Neural-network predictions for known or invented materials:

[ML-r²SCAN] Mg₈NiIn₂ (space group I4/mmm, No. 139): width of the photon-energy range with hyperbolic dispersion = 0.00 eV